Rough figures, taken from calculations and perturbed at random.

For the P_Si defect coordinated to 1 Ti and 4 Si at site 1 in plane 2 of Si/a-Ti0.50Si0.50 junction sample 7, we find the approximate r²SCAN (VASP, relaxed) ΦBn shift to be about -0.12 eV.
We consider the As_Si defect coordinated to 1 Co and 3 Si at site 1 in plane 1 of Si/a-Co0.50Si0.50 junction sample 2, for which the approximate r²SCAN (VASP, relaxed, force limit: 0.01) ΦBn shift is about -0.2 eV.
Using approximate r²SCAN (VASP, relaxed), we find that the ΦBn shift for the selenium dopant replacing silicon at site 2 of atomic plane 1 (coordinated by 4 Si) at the interface between silicon and amorphous Ti0.33Si0.67, sample 2 is -0.22 eV.
This section concerns Ga_Si at the a-Ti0.50(Si,Ge)0.50/Si0.5Ge0.5 contact (sample 13, plane 3, site 1, neighbours: 1 Ge, 3 Si), whose ΦBn shift in approximate HSE06 + spin-orbit coupling is 0.4 eV.
For the ΦBn shift of the Sn_Si defect coordinated to 1 Hf and 4 Si at site 2 in plane 2 of Si/a-Hf0.50Si0.50 junction sample 3, approximate HSE06 + spin-orbit coupling yields about 0.14 eV.
Using approximate HSE06 (Ansatz, unrelaxed), we find that the ΦBn shift for Al for Si in plane 3 (site 1, with 4 Si as neighbours) at a contact of amorphous Ti0.50Si0.50 on Si, sample 11 is 0.4 eV.
For reference, the approximate HSE06 + spin-orbit coupling ΦBn shift for the As-on-Ge substitution with 4 Ti and 1 Ge neighbours in the film of the a-Ti0.50Ge0.50-on-Ge contact (site 7, sample 2) is about 0.2 eV.
